Estimates, from a fitted model

Ba3SrSi3As2O15 has an ML-estimated refractive index of 1.7 at room temperature.